At the ML-r2SCAN level, ordered TiGe0.25Si1.75 in I212121 shows a direction-averaged coefficient of linear thermal expansion (CLTE) at room temperature of 9.9 ppm/K.